Estimates for ideal, clean interfaces

crystal, method, remark, result
rhombohedral LaCuO₃(101̄4) on top of rhombohedral BiI₃(011̄2), estimated r2SCAN+rVV10, this method failed a lab check: work of separation, work of interfacial separation 0.4 J/m2
I4/mmm In(101) on Fm-3m LaMg3(111), estimated r2SCAN+rVV10, -, work of interfacial separation 2.24 J/m2
orthorhombic PtGe(011) on top of tetragonal AgInSe₂(101), estimated r2SCAN+rVV10, this method failed a lab check: work of separation, work of interfacial separation 0.97 J/m2
rhombohedral SmSI(0001) on top of cubic CaF₂(111), estimated r2SCAN+rVV10, -, work of interfacial separation 0.21 J/m2
hexagonal Zr₅Si₃(0001) on top of tetragonal MnPd(110), estimated r2SCAN+rVV10, -, work of interfacial separation 3.23 J/m2
Pm-3m Cu3Au(110) on Cmcm ZrSi(111), estimated r2SCAN+rVV10, -, work of interfacial separation 2.77 J/m2
orthorhombic W₂C(101) on top of cubic Fe₃Si(111), estimated r2SCAN+rVV10, -, work of interfacial separation 5.13 J/m2
tetragonal Cu₂CdSiTe₄(001) on top of cubic NaBr(100), estimated r2SCAN+rVV10, -, work of interfacial separation 0.33 J/m2
trigonal Ba₅Ta₄O₁₅(0001) on top of trigonal HfS₂(0001), estimated r2SCAN+rVV10, -, work of interfacial separation 0.38 J/m2
Pb(111)/HfN(110) interface, estimated r2SCAN+rVV10, "this method has passed no lab check, and failed one on pairs that react", work of separation (WoS) 1.99 J/m2
tetragonal IrO₂(100) on top of cubic LaRu₂(110), estimated r2SCAN+rVV10, -, work of interfacial separation 4.44 J/m2
rhombohedral SbI₃(101̄1) on top of rhombohedral InBO₃(101̄4), estimated r2SCAN+rVV10, -, work of interfacial separation 0.47 J/m2
cubic TiIr₃(111) on top of cubic ScAs(100), estimated r2SCAN+rVV10, -, work of interfacial separation 2.79 J/m2
R3m NiS(10-11) on Fm-3m NiSi2(111), estimated r2SCAN+rVV10, -, work of interfacial separation 1.6 J/m2
trigonal Mg₃Sb₂(101̄1) on top of orthorhombic Ag₂BaSnSe₄(010), estimated r2SCAN+rVV10, -, work of interfacial separation 0.43 J/m2
TaN(101̄1) [P6̄m2] on top of tetragonal Mo₂N(001), estimated r2SCAN+rVV10, -, work of interfacial separation 4.02 J/m2
hexagonal Ti(101̄0) on top of hexagonal BeO(101̄0), estimated r2SCAN+rVV10, this method failed a lab check: work of separation, work of interfacial separation 1.73 J/m2
cubic TaN(100) on top of tetragonal CoPt(001), estimated r2SCAN+rVV10, -, work of interfacial separation 3.82 J/m2
I4/mcm TiSb2(110) on P42/mnm TiO2(100), estimated r2SCAN+rVV10, this method failed a lab check: work of separation, work of interfacial separation 1.7 J/m2
tetragonal NbAs(001) on top of cubic Ni₃Ge(100), estimated r2SCAN+rVV10, -, work of interfacial separation 5.11 J/m2
4H SiC(10-10) on Pnma Li3PO4(100), estimated r2SCAN+rVV10, -, work of interfacial separation 1.15 J/m2
cubic ZrMo₂(100) on top of orthorhombic BiTi₈O₇(010), estimated r2SCAN+rVV10, -, work of interfacial separation 2.63 J/m2
P63/mmc VP(10-10) on Fd-3m Ge(110), estimated r2SCAN+rVV10, this method failed a lab check: work of separation, work of interfacial separation 1.72 J/m2
cubic MgAu(100) on top of cubic Ti₃InN(100), estimated r2SCAN+rVV10, -, work of interfacial separation 2.49 J/m2